Surrogate-model predictions

Fm-3m Co(100) on I4/mmm KAgO(101) by ML-estimated r2SCAN+rVV10 (remark: this method failed a lab check: work of separation) -> work of separation 1.1 J/m²
F-43m BAs(110) on Pmmn CrSBr(001) by ML-estimated r2SCAN+rVV10 -> work of separation 0.3 J/m²
hafnium oxide (210) (polar orthorhombic hafnia structure) with a zinc(0001) overlayer by ML-estimated r2SCAN+rVV10 (remark: this method failed a lab check: a work of adhesion's change between two substrates) -> work of separation 0.8 J/m²
gallium nitride (10-10) [P63mc]/gallium fluoride (01-12) [R-3c] by ML-estimated r2SCAN+rVV10 -> work of separation 1.1 J/m²
TiW(110) [Fd-3m] [bcc (110)]/ScNiBi(110) [F-43m] by ML-estimated r2SCAN+rVV10 (remark: this method failed a lab check: work of separation) -> work of separation 3.5 J/m²
Sb(0001) on TiC(001) (rock salt structure) by ML-estimated r2SCAN+rVV10 (remark: this method has passed no lab check, and failed one on pairs that react) -> work of separation 0.7 J/m²
Ba4Sb2O(001) [I4/mmm]/barium fluoride (111) [Fm-3m] by ML-estimated r2SCAN+rVV10 -> work of separation 0.3 J/m²
titanium disilicide (010) (C49 structure) with a potassium(110) overlayer by ML-estimated r2SCAN+rVV10 (remark: this method has passed no lab check, and failed one on pairs that react) -> work of separation 1 J/m²